{"compound": "monolayer PdSe2 on PtTe2", "method": "ML-r2SCAN+rVV10", "unrelaxed work of separation [J/m²]": 0.31}